ML estimates (not first-principles results):

Formula	Space group	Case	Method	Remark	Result
Be1 Rb4 Sb4 Zn3	P-3m1, no. 164	-	an ML model of an optimally tuned hybrid with spin-orbit coupling	-	predicted band gap 1.26 eV
Ge4 O9 Sr1	P321, no. 150	-	ML-DFT-r2SCAN	-	static dielectric constant 12.7
Au(001)/wolframite-structured ZnWO4(010) interface	-	-	ML-r2SCAN+rVV10	this method failed a lab check	work of separation 0.62 J/m²
In3O3(AsO4)	R3m	at 300 K	ML-DFT-r2SCAN	-	isotopically pure lattice thermal conductivity 2.98 W/(m K)
a-Ge0.55S0.26Se0.19	-	-	ML-r2SCAN+rVV10	a learned potential made the glass	formation energy -0.10 eV/atom
Ag1 Br2 Cl2 Li1 Mg1	P-42m, no. 111	-	ML-LAK	-	predicted band gap 4.16 eV
F7 Ti1 Y1	P21/c, no. 14	-	ML-r2SCAN+U and HSE06	-	electronic permittivity 2.35
Al2O3–Al3Y interface	-	-	ML-DFT-r2SCAN	a learned potential made the glass; this method failed a lab check	effective work function 3.62 eV
Ba10 S20 Ti1 Zr4	I4/m, no. 87	(100) slab, from the bulk band edges	ML-DFT-HSE06	-	ionization energy 5.27 eV
Ba1 Cu1 Te1	P63/mmc, no. 194	copper-site vacancy (V_Cu), at the chemical potential limit most favorable to the defect	ML-r2SCAN with HSE06 band edges	further charges may be stable	formation energy with Fermi level in mid gap -0.32 eV
SiO2–Nb3Cu interface	-	-	ML-DFT-r2SCAN	a learned potential made the glass	unrelaxed work of separation 1.50 J/m²
C7 Cl2 K6 Na6 O4 S7	P-1, no. 2	-	ML-r2SCAN+rVV10	-	hole mass 9.8 m_e
IrGe(011) [Pnma] on PtAl(111) [P213]	-	-	ML-r2SCAN+rVV10	this method failed a lab check	work of separation 3.17 J/m²
Cu2ZrSeS2	C2/m	at 300 K	ML-DFT-r2SCAN	-	isotopically pure lattice thermal conductivity 1.79 W/(m K)
Ge4 La1 Ni6	P-6m2, no. 187	La–Ni exchange defect, charge: 0	ML-DFT-r2SCAN	-	energy to exchange two nearby atoms 3.91 eV
Ir1 La1 Mg1	P-62m, no. 189	-	ML-DFT-HSE06	-	predicted band gap 0.00 eV
Au3ScO6	P-1	F on O's site	ML-r2SCAN with HSE06 band edges	further charges may be stable	transition level above valence band (+1/0) 1.38 eV
As1 Na1 Pt1 S1 Se1	P21, no. 4	(010) slab	ML-DFT-r2SCAN	-	surface energy 0.34 J/m²
As2 Cs3 Cu2 Rb1	Pm, no. 6	-	ML-r2SCAN+rVV10	-	hole mass 1.92 m_e
Au2 Ba1 Ge1 Se4	I222, no. 23	-	ML-r2SCAN+rVV10	-	hole mass 0.45 m_e
Ba2 F12 La1 Mg1 Mn1	P21/c, no. 14	-	ML-DFT-HSE06	-	electronic permittivity 2.35
Cs1 I1 O6 Pb2	P21/c, no. 14	-	ML-DFT-r2SCAN	-	hole mass 3.6 m_e
amorphous aluminum titanium silicon oxynitride (Al0.51Ti0.29Si0.2O0.984N0.507)	-	-	an ML model of a learned potential	-	density 3.33 g/cm³
Cu1 Mo1 Si2	P63/mmc, no. 194	(10-14) slab	ML-RPBE	-	adsorption energy of N by RPBE -0.39 eV